Estimated by a model fitted to DFT

Within estimated HSE06, Fe on Hf's site next to Sr on Hf's site in monoclinic HfO2 [P21/c] (remark: shallow levels aren't counted) is found to have a thermodynamic 0/-1 level above the valence band of 1 eV.